Neural-network predictions for possibly hypothetical materials (not simulated directly).

When Cu2H4N2OF7 (I4/m) is calculated with ML-r2SCAN+U, the hole effective mass m$_{h}$* is 10 m0.